Learned estimates of DFT results for possibly hypothetical materials:

When Pr2Y6Mg3Sn4Pt (P21/m) is calculated with ML-DFT (r2SCAN), the C13 is 38 GPa.

When Pt2Ge5 (Pmm2) is calculated with ML-DFT (r2SCAN), the C13 is 75 GPa.